# Predictions of a model fitted to DFT for real and hypothetical materials (not first-principles results)

ML-DD-RSH-CAM run on SrPbO3 (space group I4/mcm), Pd on Sr's site (remark: further charges may be stable) finished: acceptor level (-/0) above Ev = 2.35 eV
an ML model of a learned potential run on amorphous SrSiON (26.5 at.% Sr, 17.6 at.% Si, 44.2 at.% O and 11.7 at.% N) finished: density ρ = 3.90 g/cc
ML-r2SCAN+rVV10 run on amorphous Ge16As15Se69 (remark: a learned potential made the glass) finished: formation energy = -0.10 eV per atom
ML-r2SCAN on a learned potential's paths run on Sc2TaB6 (space group P6/mmm), B migration by the vacancy mechanism, path: the easiest finished: activation energy for migration = 2.22 eV
ML-HSE06 run on RaHgTe2 (space group I4/mcm) finished: high-frequency dielectric constant ε∞ = 7.68
ML-r2SCAN run on amorphous SiO2/HfO2 with a mixed-oxide dipole layer (75% Nd, 25% Dy) (remark: a learned potential made the glass; this method failed a lab check; the HfO2 is largely crystalline) finished: Vt shift = -0.538 V
ML-r2SCAN+rVV10 run on Bi2MgTiO6 (space group P21/c, monoclinic), (100) slab finished: ionisation energy = 5.74 eV
ML-r2SCAN+rVV10, quasi-harmonic to first order run on Li2Al2BiS6 (space group P-1, triclinic) finished: mean linear thermal expansion coefficient at 300 K from r2SCAN = 17.8 ×10⁻⁶ K⁻¹
ML-r2SCAN, with HSE06's ε∞ run on SbBO4 (space group I41/amd, tetragonal) finished: static dielectric constant ε0 = 11.4
ML-r2SCAN run on Fe3Ge2Mo3C (space group P4/mmm, tetragonal) finished: bulk elastic modulus = 200 GPa
ML-r2SCAN run on La3AlSiS7 (space group P63), Al and Si on each other's sites, charge: 0 finished: antisite pair formation energy (nearby sites) = 0.27 eV
ML-r2SCAN+rVV10 run on Lu5Se5S2 (space group C2/m) finished: enthalpy of formation = -2.11 eV per atom
ML-r2SCAN run on amorphous SiO2/HfO2 with a mixed-oxide dipole layer (75% Lu, 25% W) (remark: a learned potential made the glass; this method failed a lab check; the HfO2 is largely crystalline) finished: Vt shift = -0.121 V
ML-r2SCAN run on Rh2TiS4 (space group C2/m, monoclinic), (11-1) slab finished: vacuum work function = 5.19 eV
ML-HSEsol run on Sc2Al4Pb3S12 (space group C2/m, monoclinic) (remark: without LO-TO splitting) finished: maximum zone-center phonon frequency (no LO-TO splitting) = 501 1/cm
ML-HSE06 run on YAl3N4 (space group Cm, monoclinic), substitutional Mg on the Y site (remark: further charges may be stable) finished: acceptor level (-/0) above Ev = 1.03 eV
ML-r2SCAN run on As impurity in Ni at T = 650 K finished: GB segregation free energy = -0.63 eV
ML-r2SCAN run on amorphous SiO2/HfO2 with a mixed-oxide dipole layer (75% Pa, 25% Sr) (remark: a learned potential made the glass; this method failed a lab check; the HfO2 is largely crystalline) finished: Vt shift = -0.366 V
ML-r2SCAN+rVV10 run on amorphous tantalum hafnium zirconium oxide (Ta0.67Hf0.2Zr0.13O2.335) (remark: a learned potential made the glass) finished: modulus of elasticity = 105 GPa
ML-r2SCAN+rVV10 run on Cs2IrBrCl5 (space group I4mm, tetragonal), (100) slab, from the bulk band edges finished: ionisation energy = 5.90 eV
ML-r2SCAN run on Mn (space group I-43m, cubic), Ti at infinite dilution finished: heat of solution with respect to the pure elemental solute = -0.53 eV
ML-r2SCAN+rVV10 run on TlGaTe2 (space group I4/mcm, tetragonal), neutral Tl vacancy, in the thallium-rich limit finished: energy of formation = 0.99 eV
ML-r2SCAN run on La11Sn5PdAu (space group Cmcm), (001) surface finished: surface energy = 0.83 J m-2
ML-HSE06 + spin-orbit coupling run on InAlP (In content 75%)/AlGaSb (Al content 31.25%) heterojunction grown on InP(110) (remark: this method failed a lab check) finished: band offset VBM(In0.75Al0.25P) − VBM(Al0.3125Ga0.6875Sb) = -1.26 eV
ML-r2SCAN run on NaPd(SO4)2 (space group C2/m, monoclinic) finished: electron effective mass m* = 3.3 m_e
ML-r2SCAN+U run on Sr3ScMnCo3O12 (space group P-1, triclinic) finished: enthalpy of formation = -2.23 eV per atom
ML-HSE06 + spin-orbit coupling run on AlGaAs (Al content 43.75%)/In0.125Al0.6875Ga0.1875P heterojunction grown on GaAs(001) (remark: this method failed a lab check) finished: band offset VBM(Al0.4375Ga0.5625As) − VBM(In0.125Al0.6875Ga0.1875P) = 0.51 eV
an ML model of the study of a defect (r2SCAN, against HSE06's band edges) run on CuHgBe2AlTe5 (space group C222, orthorhombic), H in an interstitial position (remark: further charges may be stable) finished: defect formation energy at mid-gap under the most favorable growth conditions = 1.49 eV
ML-r2SCAN run on Pt31MoS32 (space group Imm2, orthorhombic), (112) slab finished: ionisation energy = 5.53 eV
ML-r2SCAN run on amorphous zinc tin zirconium oxide (Zn0.6Sn0.31Zr0.09O1.4) (remark: a learned potential made the glass) finished: DC dielectric constant = 15.3
ML-r2SCAN+rVV10 run on C4H11NO6P2 (space group P-1) finished: shear modulus G = 9.7 GPa
ML-r2SCAN+rVV10 run on K3BiS3 (space group P213, cubic), (111) slab finished: ionisation energy = 3.89 eV